Estimated by a model fitted to DFT

compound & symmetry & system & method & remark & result \\
\hline
O3 Y2 & Ia-3, no. 206 & interstitial Pd (Pd$_\text{i}$) diffusion, bixbyite, net charge +4 & ML-estimated r²SCAN & - & migration barrier 1.97 eV \\
m-HfO$_2$ & - & Nb$_\text{Hf}$–Be$_\text{i}$ center & ML-estimated HSE06 & shallow levels aren't counted & triple donor level (3+/2+) above E$_v$ 3.25 eV \\
B1 N1 & F-43m, no. 216 & N-vacancy-assisted migration of N-site Cl, zinc-blende, singly negative & ML-r²SCAN & - & migration barrier 7.39 eV \\
O4 Si1 Zr1 & I4$_1$/amd, no. 141 & interstitial Sb (Sb$_\text{i}$) diffusion, zircon-type, singly positive & ML-predicted r²SCAN & - & migration barrier 0.49 eV \\
F1 O1 Y1 & R-3m, no. 166 & interstitial Au (Au$_\text{i}$) diffusion, rhombohedral, singly negative & ML-predicted r²SCAN & - & migration barrier 1.34 eV \\
wurtzite AlN & P63mc & Lu on Al's site next to a vacancy of N & ML-estimated HSE06 & shallow levels aren't counted & acceptor level (0/-) above E$_v$ 4.34 eV \\
Ga1 Sb1 & - & Cr$_\text{i}$–Cr$_\text{i}$ center & ML-HSE06 & - & pairing energy ((Cr$_\text{i}$–Cr$_\text{i}$)$^{+}$ from Cr$_\text{i}^{0}$ + Cr$_\text{i}^{+}$, energy released on pairing) 0.66 eV \\
beta-Si3N4 & P63/m & Ge on Si's site next to Na on Si's site & ML-HSE06 & - & pairing energy ((Ge$_\text{Si}$–Na$_\text{Si}$)$^{3-}$ from Ge$_\text{Si}^{0}$ + Na$_\text{Si}^{3-}$, energy released on pairing) -0.04 eV \\
zinc-blende Si$_{0.5}$Ge$_{0.5}$ & - & Ca$_\text{Si}$–Y$_\text{Ge}$ center, long-range-ordered alloy & estimated HSE06 & shallow levels aren't counted & acceptor level (0/-) below E$_c$ 0.7 eV \\
ordered Hf$_{0.5}$Zr$_{0.5}$O$_2$ & Pc, no. 7 & Mg$_\text{Hf}$–Re$_\text{Hf}$ center, long-range-ordered alloy & estimated HSE06 & - & pairing energy ((Mg$_\text{Hf}$–Re$_\text{Hf}$)$^{4-}$ from Mg$_\text{Hf}^{2-}$ + Re$_\text{Hf}^{2-}$, energy released on pairing) -0.42 eV \\
O3 Sc2 & Ia-3, no. 206 & interstitial Ge (Ge$_\text{i}$) diffusion, bixbyite, net charge 0 & ML-r²SCAN & - & migration barrier 0.99 eV \\
O2 Sn1 & P4$_2$/mnm, no. 136 & Sn-vacancy-assisted migration of Sn-site Ge, rutile, net charge -4 & estimated HSE06 & - & migration barrier 2.45 eV \\